Properties predicted by machine learning for known or invented materials

Within ML-r²SCAN, Hf<sub>0.54</sub>Al<sub>0.33</sub>Ba<sub>0.13</sub>O<sub>0.83</sub>N<sub>0.58</sub> glass (remark: a learned potential made the glass) is found to have a DC dielectric constant of 16.6.